TlSbO2 (Cc, #9); ML-r2SCAN meta-GGA; mean lattice thermal conductivity with one isotope of each element at 300 K by the Boltzmann equation in r2SCAN: 1.07 W/(m K)
amorphous SiO2-Sc2O3 (molar ratio 77.3:22.7); ML-r2SCAN meta-GGA (remark: a learned potential made the glass); formation energy: -3.16 eV/atom
Hf3Ti2GeB8 (P-6m2, #187); ML-r2SCAN meta-GGA; plasma energy in r2SCAN: 3.88 eV
ordered Mg0.25Hg0.75Te (P-43m, #215); ML-HSE06 hybrid DFT; electronic permittivity: 9.4
MgZnBeO3 (Pmn2_1, #31); ML-HSE06 hybrid DFT; electronic permittivity: 3.12
Sm4Mg7Ge6 (C2/m, #12), (20-3) face; ML-RPBE; adsorption energy of H by RPBE: -0.59 eV
NbC(100)/1L PdSe2 contact; ML-r²SCAN+rVV10; unrelaxed work of separation: 1.24 J/m²
amorphous Fe84Cu10B6; ML-r2SCAN meta-GGA (remark: a learned potential made the glass; the modulus is about 15% above a fully relaxed glass's); Young's modulus: 142 GPa